amorphous Sb38Te58Se4 was studied in ML-r2SCAN+rVV10 (remark: a learned potential made the glass), where its ρ equals 5.8 g/cm³.
Ti7VCe8 (Fm-3m) was studied in ML-r²SCAN, where its estimated band-gap energy equals 0.0 eV.
Within ML-r²SCAN, Er2Ti2O7 (C2/m) (at 300 K) is found to have a κL (isotopically pure) of 5 W/mK.
La2TeO6 (P212121) was studied in ML-r²SCAN, where its bulk modulus B equals 113 GPa.
C incorporated on the O sublattice in SI2O6 (C2/c) was studied in ML-r2SCAN+rVV10 with HSE06 band edges (remark: further charges may be stable), where its (0/-) thermodynamic transition level above the valence band edge equals 1.6 eV.
the (001) HfFe2Co2Al8 surface (C2/m) was studied in ML-r²SCAN, where its surface energy γ equals 1.8 J/m2.
Within ML-r2SCAN with HSE06 band edges, Pm incorporated on the Zn sublattice in ZnGa3ON3 (P1) (remark: further charges may be stable; 4f levels left out) is found to have a (+/0) thermodynamic transition level above the valence band edge of 2.6 eV.
Within ML-r2SCAN+rVV10 with HSE06 band edges, Pnma AlO2H(100) on P3221 SiO2(10-10) is found to have a valence-band edge of AlO2H above that of SiO2 of 0.7 eV.